ML estimates (not simulated directly).

When Mg3TeO6 (space group Pa-3) is calculated with ML-r²SCAN, the T_D derived from the average phonon frequency is 788 K.
We ran ML-r²SCAN on AcSc3At4O4 (space group No. 1) and found that its T_D derived from the average phonon frequency is 420 K.
We ran ML-r2SCAN+rVV10 on Fr5As2Br12 (space group No. 166) and found that its T_D derived from the average phonon frequency is 161 K.
We ran ML-r²SCAN on Ra3Pb2TiO9 (space group No. 26) and found that its T_D derived from the average phonon frequency is 490 K.
When GaY3O6 (space group No. 2) is calculated with ML-r²SCAN, the T_D derived from the average phonon frequency is 647 K.
We ran ML-r²SCAN on Sc(OH)2Br (space group No. 11) and found that its T_D derived from the average phonon frequency is 1447 K.
When YSbO4 (space group I41/a) is calculated with ML-r²SCAN, the T_D derived from the average phonon frequency is 701 K.
We ran ML-r²SCAN on Cu2HgSiTe4 (space group No. 31) and found that its T_D derived from the average phonon frequency is 258 K.